Values estimated by a neural network for materials that may not exist (not simulated directly):

Task: estimate the ML-RPBE result for a (110)-oriented surface of cubic Ni$_{2}$FePd (space group Fm-3m, cubic).
Answer: RPBE adsorption energy of CO -1.44 eV

Q: What does ML-DFT (r2SCAN) give for the (0001) surface of CaZrFe2As2 (space group P63/mmc)?
A: The fluorine adsorption energy calculated with the r²SCAN functional is -3.05 eV.

Task: estimate the ML-DFT (r2SCAN) result for a (331)-oriented surface of cubic NiSiP (space group F-43m, cubic).
Answer: E$_{ads}$ of CH$_{3}$ (r2SCAN) 0.09 eV

Task: estimate the ML model of the study of adsorption in HSE06 (starting from r2SCAN's structures) result for the (011) AlP3Zn surface (space group Pnn2).
Answer: HSE06-calculated oxygen adsorption energy ΔE_O 0.04 eV

Q: What does an ML model of the study of adsorption in HSE06 (starting from r2SCAN's structures) give for a (010)-oriented surface of monoclinic Sr$_{2}$SnTe$_{3}$ (space group C2/c, monoclinic)?
A: The HSE06-calculated sulfur adsorption energy ΔE_S is 0.27 eV.

Q: What does an ML model of the study of adsorption in HSE06+D4 (starting from r2SCAN's structures) give for a (101)-oriented surface of orthorhombic Ti$_{3}$Nb$_{2}$CrB$_{4}$ (space group Amm2, orthorhombic)?
A: The sulfur adsorption energy E$_{ads}$ at the HSE06-D4 level is -3.80 eV.

Task: estimate the ML-DFT (r2SCAN) result for a (331)-oriented surface of cubic ScZrPtCu (space group F-43m, cubic).
Answer: hydrogen adsorption energy calculated with the r²SCAN functional -0.95 eV

Q: What does ML-RPBE give for a (111)-oriented surface of cubic YZr$_{12}$Cu$_{3}$Te$_{27}$Se (space group F-43m, cubic)?
A: The RPBE adsorption energy of OH is -0.64 eV.

Task: estimate the ML-DFT (r2SCAN) result for the (001) surface of SrTiN2 (space group Pmmn).
Answer: E$_{ads}$ of OH (r2SCAN) -0.17 eV

Q: What does ML-BEEF-vdW, on RPBE's structures give for a (-221)-oriented surface of triclinic MnRhVSe$_{4}$ (space group P1, triclinic)?
A: The E$_{ads}$ of OH (BEEF-vdW) is -0.06 eV.

Task: estimate the ML-RPBE result for the (111) surface of Hf3Cr3Al2 (space group Pmmm).
Answer: RPBE adsorption energy of C 0.73 eV

Task: estimate the ML model of the study of adsorption in HSE06 (starting from r2SCAN+rVV10's structures) result for a (110)-oriented surface of orthorhombic SrMg$_{6}$Ag$_{6}$ (space group Immm, orthorhombic).
Answer: HSE06-calculated sulfur adsorption energy ΔE_S -2.04 eV

Task: estimate the ML model of the study of adsorption in HSE06+D4 (starting from r2SCAN's structures) result for the (101) surface of CaRu2B2 (space group Fddd).
Answer: hydrogen adsorption energy E$_{ads}$ at the HSE06-D4 level -1.11 eV

Task: estimate the ML model of the study of adsorption in HSE06 (starting from r2SCAN's structures) result for a (011)-oriented surface of orthorhombic Ta$_{2}$Pt$_{3}$ (space group Immm, orthorhombic).
Answer: energy of adsorption of CH$_{3}$ from the Heyd–Scuseria–Ernzerhof (HSE06) functional 0.01 eV

Task: estimate the ML-RPBE result for the (013) surface of FeIr2 (space group Pnma).
Answer: RPBE adsorption energy of OH 0.10 eV

Q: What does ML-DFT (r2SCAN) give for a (112)-oriented surface of orthorhombic Sc$_{3}$HfSi$_{8}$ (space group Pmm2, orthorhombic)?
A: The hydrogen adsorption energy calculated with the r²SCAN functional is -0.55 eV.

Q: What does ML-RPBE give for a (0001)-oriented surface of hexagonal K$_{2}$PtP (space group P6$_{3}$/mmc, hexagonal)?
A: The RPBE adsorption energy of N is 1.38 eV.

Q: What does an ML model of the study of adsorption in HSE06 (starting from r2SCAN+rVV10's structures) give for a (110)-oriented surface of monoclinic Sr$_{2}$PdAl$_{2}$ (space group C2/c, monoclinic)?
A: The HSE06-calculated hydrogen adsorption energy ΔE_H is -0.62 eV.

Q: What does ML-DFT (r2SCAN) give for a (131)-oriented surface of monoclinic CoV$_{5}$N$_{6}$ (space group C2/m, monoclinic)?
A: The hydrogen adsorption energy calculated with the r²SCAN functional is -0.16 eV.

Q: What does ML-RPBE give for a (01-12)-oriented surface of trigonal La$_{2}$Zn$_{6}$In (space group P-3m1, trigonal)?
A: The RPBE adsorption energy of H is -0.23 eV.

Q: What does ML-BEEF-vdW, on RPBE's structures give for a (110)-oriented surface of tetragonal CeZnGe$_{2}$ (space group I4/mmm, tetragonal)?
A: The adsorption energy ΔE_H calculated with the BEEF-vdW functional is -0.23 eV.

Q: What does an ML model of the study of adsorption in HSE06 (starting from r2SCAN's structures) give for a (001)-oriented surface of triclinic Ti$_{2}$Cr$_{7}$AlAs$_{6}$S$_{2}$ (space group P-1, triclinic)?
A: The energy of adsorption of OH from the Heyd–Scuseria–Ernzerhof (HSE06) functional is -0.45 eV.

Task: estimate the ML-RPBE result for a (010)-oriented surface of orthorhombic Ba$_{2}$Y$_{3}$Th$_{2}$ScC$_{10}$ (space group Ima2, orthorhombic).
Answer: RPBE adsorption energy of N -1.04 eV

Q: What does an ML model of the study of adsorption in HSE06 (starting from r2SCAN+rVV10's structures) give for a (210)-oriented surface of cubic Hf$_{3}$TlC (space group Pm-3m, cubic)?
A: The HSE06-calculated carbon adsorption energy ΔE_C is 0.75 eV.